Estimates for ideal, clean interfaces

film of CaMg2N2(10-11) (P-3m1) on CdSiAs2(110) (I-42d)
functional: ML-estimated r2SCAN+rVV10
work per unit area to separate the interface into two free surfaces: 0.69 J/m²

film of Y3Ge5(001) (Fdd2) on HoAs(100) (Fm-3m)
functional: ML-estimated r2SCAN+rVV10
work per unit area to separate the interface into two free surfaces: 1.24 J/m²

film of Hf2Te(001) (C2/m) on SrAl4O7(110) (C2/c)
functional: ML-estimated r2SCAN+rVV10
remark: this method failed a lab check: work of separation
work per unit area to separate the interface into two free surfaces: 1.3 J/m²

film of ThRh3(100) (Pm-3m) on K(100) (Im-3m)
functional: ML-estimated r2SCAN+rVV10
work per unit area to separate the interface into two free surfaces: 1.41 J/m²

film of Mg4Nb2O9(0001) (P-3c1) on Sb2Te3(0001) (R-3m)
functional: ML-estimated r2SCAN+rVV10
work per unit area to separate the interface into two free surfaces: 0.49 J/m²

film of TaC(100) (Fm-3m) on NiMnSb(100) (F-43m)
functional: ML-estimated r2SCAN+rVV10
work per unit area to separate the interface into two free surfaces: 2.36 J/m²

R-3c LaCuO3(01-12) on P63mc GaN(11-20)
functional: ML-estimated r2SCAN+rVV10
remark: this method failed a lab check: work of separation
work per unit area to separate the interface into two free surfaces: 2.9 J/m²

film of Ti(0001) (P6_3/mmc) on NiGe(001) (Pnma)
functional: ML-estimated r2SCAN+rVV10
work per unit area to separate the interface into two free surfaces: 3.9 J/m²

P63/mmc TlInS2(10-12) on I4/mmm Sr3Ti2O7(001)
functional: ML-estimated r2SCAN+rVV10
work per unit area to separate the interface into two free surfaces: 0.51 J/m²

P63/mmc CrSb(10-10) on P-3m1 Ta2C(01-11)
functional: ML-estimated r2SCAN+rVV10
work per unit area to separate the interface into two free surfaces: 2.84 J/m²

Co(0001) on N-ended Ti3AlN(001) (antiperovskite structure)
functional: ML-estimated r2SCAN+rVV10
remark: this method has passed no lab check, and failed one on pairs that react
reversible work per unit area to separate the interface into two free surfaces: 3.48 J/m²

film of TiTe2(0001) (P-3m1) on MgPd(111) (Pm-3m)
functional: ML-estimated r2SCAN+rVV10
work per unit area to separate the interface into two free surfaces: 1.31 J/m²